Ag₇Au₅ (space group Pmm2)
functional: ML-DFT-r2SCAN
shear elastic modulus: 28.4 GPa

Li₄Sc₃Zr₇Zn₈In₃Sn₆Sb₄ (space group Cm)
functional: ML-DFT-r2SCAN
shear elastic modulus: 53 GPa

BaBiFeSiO₆ (space group Pmc2₁)
functional: ML-r2SCAN+U
shear elastic modulus: 39.6 GPa

Sc2Pd5Bi3 (space group P4/mmm)
functional: ML-r2SCAN+rVV10
shear elastic modulus: 21.8 GPa

strontium metaborate (SrB₂O₄) (space group Pccn)
functional: ML-DFT-r2SCAN
shear elastic modulus: 41.7 GPa

BeCN₂ (space group Pnma)
functional: ML-r2SCAN+rVV10
shear elastic modulus: 75 GPa

Ba₄Pd₃Ge (space group R3̄m)
functional: ML-DFT-r2SCAN
shear elastic modulus: 12.2 GPa

Sc4Ni2AlRh (space group R-3m)
functional: ML-DFT-r2SCAN
shear elastic modulus: 47.9 GPa

Mg3Zr8Nb2In3 (space group I4/mcm)
functional: ML-DFT-r2SCAN
shear elastic modulus: 37.3 GPa

MoVMn₃ (space group Cmcm)
functional: ML-DFT-r2SCAN
shear elastic modulus: 79 GPa

Ta₂V₄MoRh (space group P2₁/m)
functional: ML-DFT-r2SCAN
shear elastic modulus: 83 GPa

Ag₆AuSb (space group P4/mmm)
functional: ML-DFT-r2SCAN
shear elastic modulus: 21.8 GPa